Estimates, from a fitted model

# ML-estimated band gap E_g [eV]
Sr2NiO2Br1.8Cl0.2: 2.74
Ba2InBiS4.28O0.72: 2.21
Li0.3Ag2.7SBr (Pm-3m, no. 221): 1.28
LiInI3.68F0.32O12: 4.30
Sn0.85Ge0.15S2: 2.59
BaLiO9P3 (P2_12_12_1, no. 19): 7.82
BaCaAg2P2: 1.11
La2Ga0.3135Ag0.0165YS5: 2.37
Gd0.97Eu0.03H3O3: 5.71
NAg3GeSe4: 1.35
Ag3Se4F: 1.49
La3AsS5I2: 2.59
Bi1.6In0.4Se3: 0.58
RbCu2BiS3: 1.25
K2Gd2Sb2S9: 1.97
LiTl(GeSe3)2: 1.92
TlBiF6: 3.81
CaLa2GeO6: 4.84
RbGaSe2Cl4O22: 5.27
TaMg1.1058Hg0.0342Te3: 0.32
CaZnTi2O6: 3.33
Na0.425Cu0.075GePb1.75S4: 1.89
B0.8Cl0.2: 2.99
Cs0.8Tl0.2SnBr2Cl: 2.36